The (10-14) facet of rhombohedral Y2CTe [R-3m] was studied in an ML model of the study of adsorption in HSE06 (starting from r2SCAN's structures), where its ΔE_Cl* (HSE06) equals -1.8 eV.
Within ML-r2SCAN+rVV10, VN(100)/1L-PdS2 is found to have an unrelaxed work of separation W_sep of 0.8 J m⁻².
the cubic NaCl(100)/hexagonal LaSeF(10-10) heterointerface was studied in ML-r2SCAN+rVV10 with HSE06 band edges, where its barrier height for holes going from the film to the substrate equals -2.4 eV.
rhombohedral Pa2V3Cr6Ge3O24 [R3c] was studied in ML-r2SCAN and PBEsol+U, where its ε∞ equals 6.7.
orthorhombic Y3Pd2Ag2 [Pbcn] was studied in ML-r2SCAN meta-GGA, where its bulk modulus K equals 83 GPa.
B2Hf2O7 deposited on 1L-MoTe2 was studied in ML-r2SCAN with hybrid band edges (remark: a learned potential made the glass; this method failed a lab check), where its conduction-edge offset (insulator relative to the semiconductor) equals 2.0 eV.
The (02-21) facet of rhombohedral Ba2Ga4PdPt3 [R-3m] was studied in ML-r2SCAN meta-GGA, where its work function φ equals 3.2 eV.
PdBi2/1L-SnS was studied in ML-r2SCAN+rVV10 with HSE06 band edges (remark: this method failed a lab check), where its n-type Schottky barrier equals 0.8 eV.
Within ML-r2SCAN+rVV10, amorphous Y50B41Si9 oxynitride with 30% N (remark: a learned potential made the glass) is found to have an elastic modulus of 99 GPa.
Within ML-r2SCAN+rVV10, triclinic Mg2InAs6PtAu3 [P-1] is found to have a modulus of rigidity of 28 GPa.
As28Ge14Se58 glass was studied in ML-r2SCAN+D3 (remark: a learned potential made the glass), where its formation energy equals -0.1 eV per atom.
Within ML-r2SCAN+rVV10, monoclinic Cs2PdPtN2O9 [P21/m] is found to have an electron band mass of 8 mₑ.
BaSnS3 [Pnma] was studied in ML-r2SCAN meta-GGA, where its modulus of rigidity equals 29 GPa.
monoclinic calcium selenogallate (CaGa2Se4) [C2/m] was studied in ML-r2SCAN+rVV10, where its bulk modulus K equals 31 GPa.
Within ML-r2SCAN meta-GGA, the (110) facet of orthorhombic YRu2SiN [Cmcm] is found to have a work function φ of 3.2 eV.
monoclinic BaAl2HfO6 [C2/c] was studied in ML-r2SCAN meta-GGA, where its modulus of rigidity equals 48 GPa.
Within ML-r2SCAN+rVV10, In0.41Mg0.4Si0.19O1.395 glass (remark: a learned potential made the glass) is found to have a ρ of 4.7 g cm⁻³.
Within ML-r2SCAN+rVV10, cubic Li2Ho9Sn3N11 [Pm-3m] is found to have a modulus of rigidity of 87 GPa.
tetragonal BaZn2Si2 [I4/mmm] was studied in ML-r2SCAN meta-GGA, where its Drude plasma energy ħΩ_p equals 3.9 eV.
The (010) surface of La2C6H3O4SBr·H2O [P21/c] was studied in an ML model of the study of adsorption in HSE06 (starting from r2SCAN's structures), where its HSE06 adsorption energy of CO equals -0.2 eV.
Within ML-r2SCAN meta-GGA, amorphous As71Mg29 oxide (remark: a learned potential made the glass) is found to have an estimated band gap Eg including band-tail states of 3.3 eV.
Within ML-DD-RSH-CAM, the Li_i defect in monoclinic Ge(AsO3)2 [P21/c] (remark: further charges may be stable) is found to have an ε(+/0) − Ev of 5.3 eV.
Within ML-r2SCAN+rVV10, monoclinic RbLi2SbSe4 [Cm] is found to have an electron band mass of 0.6 mₑ.
Ca2CrRuO6 [P21/c] was studied in ML-r2SCAN meta-GGA, where its isotopically pure average lattice thermal conductivity at 300 K (r2SCAN, BTE) equals 8 W m⁻¹ K⁻¹.